Machine-learning estimates, not calculations

Crystal  Theory  Remark  Work of separation [J/m²]
Td-WTe2(001)/fcc Ni(110) stack  ML-r2SCAN+rVV10  -  1.7
tetragonal YSi2(001)/tetragonal Th2N2Te(101) stack  ML-r2SCAN+rVV10  this method failed a lab check: work of separation  1.23
tetragonal BiOF(001)/rhombohedral NdAlO3(01-12) stack  ML-r2SCAN+rVV10  -  1.19
R32 Ni3Se2(10-11) on Fddd SrN6(011)  ML-r2SCAN+rVV10  this method failed a lab check: work of separation  0.45